Surrogate-model predictions

Formula	Symmetry	System	Theory	Migration barrier [eV]
strontium titanium trioxide	I4/mcm	Ni hopping between interstitial positions, tetragonal, q = +2	surrogate HSE	1.97
disilicon dinitride oxide	Cmc21	Sn hopping between interstitial positions, orthorhombic, q = 0	ML-estimated HSE	0.86
zinc monoxide	P63mc	B hopping between interstitial positions, wurtzite, q = +1	ML-estimated r²SCAN	1.11
boron nitride	F-43m	B-vacancy-assisted migration of B-site Cd, zinc-blende, q = -4	surrogate HSE	3.29
carborundum	F-43m	Si-vacancy-assisted migration of Si-site H, 3C, q = +1	surrogate r²SCAN	4.01
elemental silicon	Fd-3m	Ag hopping between interstitial positions, diamond-cubic, q = 0	ML-predicted r²SCAN	0.36
lanthanum sesquioxide	P-3m1	O-vacancy-assisted migration of O-site Si, hexagonal, q = 0	estimated r²SCAN	2.14
aluminium nitride	P63mc	Pt hopping between interstitial positions, wurtzite, q = +1	ML-r²SCAN	1.1
tungsten(IV) selenide	P63/mmc	Ru hopping between interstitial positions, bulk 2H, q = +1	surrogate HSE	1.04
tin(IV) oxide	P42/mnm	Ga hopping between interstitial positions, rutile, q = +1	surrogate r²SCAN	0.54
zirconium(IV) oxide	P42/nmc	S hopping between interstitial positions, tetragonal, q = +2	ML-estimated r²SCAN	1.36
Ta	Im-3m	S migration by the vacancy mechanism, bcc, on Ta's site, paired with a vacancy of Ta	ML-predicted r²SCAN	1.11
yttrium aluminium garnet	Ia-3d	Fe hopping between interstitial positions, garnet, q = +1	ML-r²SCAN	0.55
scandium sesquioxide	Ia-3	Sc-vacancy-assisted migration of Sc-site La, bixbyite, q = -3	estimated HSE	2.93
germanium	Fd-3m	Ru hopping between interstitial positions, diamond-cubic, q = 0	surrogate r²SCAN	0.71
germanium(IV) oxide	P3121	Co hopping between interstitial positions, α-quartz, q = +3	surrogate r²SCAN	0.54